ML-r2SCAN+rVV10 predicts that Ga4SbAs3 (space group P-43m) has a static relative permittivity of 14.7.
ML-r2SCAN and r2SCAN+rVV10 gives Ba<sub>2</sub>Hf<sub>3</sub>Se<sub>8</sub> (space group C2/m, No. 12) a static relative permittivity of 18.8.
ML-r²SCAN gives GdB<sub>3</sub>O<sub>6</sub> (gadolinium metaborate) (space group I4<sub>1</sub>22, No. 98) a static relative permittivity of 7.7.
ML-r2SCAN+U and HSE06 gives Ni3V2O8 (space group R-3m) a static relative permittivity of 9.4.
ML-r²SCAN predicts that Y<sub>6</sub>MoO<sub>12</sub> (space group R-3, No. 148) has a static relative permittivity of 27.7.
ML-r²SCAN predicts that Ba<sub>2</sub>BiTaO<sub>6</sub> (space group R-3, No. 148) has a static relative permittivity of 79.
ML-r2SCAN and r2SCAN+rVV10 predicts that AgCuTiS<sub>3</sub> (space group P2<sub>1</sub>/m, No. 11) has a static relative permittivity of 36.3.
ML-r²SCAN predicts that Rb<sub>2</sub>Ni<sub>3</sub>Se<sub>4</sub> (space group Fmmm, No. 69) has a static relative permittivity of 9.5.
ML-r2SCAN and r2SCAN+rVV10 gives BeCdTe2 (space group I-42d) a static relative permittivity of 9.8.
ML-r2SCAN and r2SCAN+rVV10 gives Tl<sub>12</sub>P<sub>4</sub>S<sub>3</sub>O<sub>9</sub> (space group P2<sub>1</sub>/c, No. 14) a static relative permittivity of 20.9.
ML-r2SCAN and r2SCAN+rVV10 gives Ba2Bi2O2S3 (space group C2/m) a static relative permittivity of 43.4.
ML-HSEsol predicts that Sr2HfS4 (space group Pbam) has a static relative permittivity of 30.8.
ML-HSE06 predicts that Ba2SnO2Se2 (space group I4/mmm) has a static relative permittivity of 17.3.
ML-HSE06 gives C4H7O2N (space group P21) a static relative permittivity of 3.82.
ML-r2SCAN and r2SCAN+rVV10 predicts that TiTe5 (space group Cm) has a static relative permittivity of 90.
ML-r2SCAN and r2SCAN+rVV10 gives NaCuO<sub>2</sub> (sodium cuprate(III)) (space group C2/m, No. 12) a static relative permittivity of 7.8.
ML-r²SCAN predicts that CsCrP<sub>2</sub>S<sub>7</sub> (space group C2, No. 5) has a static relative permittivity of 8.0.
ML-r2SCAN+U and HSE06 predicts that ZnSeS<sub>3</sub> (space group Pnma, No. 62) has a static relative permittivity of 12.4.
ML-r2SCAN and r2SCAN+rVV10 predicts that Ba<sub>3</sub>TmInS<sub>6</sub> (space group R-3c, No. 167) has a static relative permittivity of 14.1.
ML-r2SCAN+U and HSE06 gives Cu<sub>2</sub>NiF<sub>9</sub> (space group P321, No. 150) a static relative permittivity of 8.4.
ML-r²SCAN gives GeSeS (space group Pnna, No. 52) a static relative permittivity of 7.6.
ML-r2SCANh gives Cu<sub>2</sub>SnSbSe<sub>4</sub> (space group P3<sub>1</sub>21, No. 152) a static relative permittivity of 32.4.
ML-r2SCAN+U, with HSE06's ε∞ gives MgNb2O5 (space group Cmcm) a static relative permittivity of 13.1.
ML-r2SCAN and r2SCAN+rVV10 predicts that SrGa<sub>2</sub>GeSe<sub>6</sub> (space group P1, No. 1) has a static relative permittivity of 14.1.
ML-r2SCAN+rVV10 and PBEsol gives Na2Mn4Ag2Se3S3 (space group C2/c) a static relative permittivity of 11.9.
ML-r2SCAN and r2SCAN+rVV10 predicts that Sn3GeSe4 (space group Pm) has a static relative permittivity of 27.9.
ML-r²SCAN predicts that Ba<sub>5</sub>Zn<sub>2</sub>(ScO<sub>3</sub>)<sub>4</sub>Br<sub>2</sub> (space group C2/c, No. 15) has a static relative permittivity of 20.9.
ML-r2SCAN+U and HSE06 predicts that Ba<sub>2</sub>ZrVO<sub>6</sub> (space group P2<sub>1</sub>/c, No. 14) has a static relative permittivity of 66.
ML-r²SCAN predicts that AgScSeS (space group Cm) has a static relative permittivity of 20.7.
ML-r²SCAN predicts that BaGaSbO (space group P6<sub>3</sub>mc, No. 186) has a static relative permittivity of 14.2.
ML-r2SCAN+U and HSE06 gives Li<sub>3</sub>FeHP<sub>2</sub>O<sub>8</sub> (space group P-1, No. 2) a static relative permittivity of 7.0.
ML-r²SCAN predicts that Ba<sub>3</sub>PON<sub>3</sub> (space group P2<sub>1</sub>3, No. 198) has a static relative permittivity of 19.9.